- LiMg3AlTe5 (space group C222, no. 21), magnesium-site germanium (Ge_Mg): an ML model of the study of a defect (r²SCAN, against HSE06's band edges, with one trapped carrier's self-interaction removed) (remark: further charges may be stable) mid-gap defect formation energy in the most favourable chemical-potential limit 0.99 eV
- Mg3SiO5 (space group P4/nmm, no. 129), oxygen vacancy (V_O), under the most favorable growth conditions for the defect: ML-r²SCAN with HSE06 band edges (remark: further charges may be stable) E_form (EF at midgap) 0.87 eV
- Cu2Ga2Se3S (space group C2, no. 5), hydrogen interstitial (H_i), under the most favorable growth conditions for the defect: ML-r²SCAN with HSE06 band edges (remark: further charges may be stable) E_form (EF at midgap) 1.89 eV
- CdZn4Se5 (space group P3m1, no. 156), selenium vacancy (V_Se), under the most favorable growth conditions for the defect: ML-r²SCAN with HSE06 band edges (remark: further charges may be stable) E_form (EF at midgap) 1.16 eV
- CaSiO3 (monocalcium silicate) (space group C2/c, no. 15), calcium-site cobalt (Co_Ca), under the most favorable growth conditions for the defect: ML-r²SCAN with HSE06 band edges (remark: further charges may be stable) E_form (EF at midgap) 1.04 eV
- spinel magnesium scandium sulfide, hydrogen interstitial (H_i): an ML model of the study of a defect (r²SCAN+rVV10, against HSE06's band edges) (remark: further charges may be stable) mid-gap defect formation energy in the most favourable chemical-potential limit 1.36 eV
- aktashite (Cu6Hg3As4S12), arsenic-site germanium (Ge_As), under the most favorable growth conditions for the defect: ML-r²SCAN with HSE06 band edges (remark: further charges may be stable) E_form (EF at midgap) 0.43 eV
- Rh2Ge3Se3 (space group R-3), N on Se's site, in the growth that favours it most: ML-r²SCAN with HSE06 band edges (remark: further charges may be stable) E_form (EF at midgap) 3.00 eV